A fitted model's guesses:

When the (0001) surface of CaErS2 (R-3m) is calculated with ML-r2SCAN+rVV10, the surface energy is 1.30 J/m2. When the (211) surface of triclinic Y16Mo15RhO48 (No. 2) is calculated with ML-r2SCAN+U, the surface energy is 1.63 J/m2. We ran ML-r²SCAN on the (001) surface of monoclinic La2Fe2Ge2C (No. 12) and found that its surface energy is 0.98 J/m2. We ran ML-GGA-PBEsol on the (11-22) surface of hexagonal Zr5GaSn3 (No. 193) and found that its surface energy is 1.73 J/m2.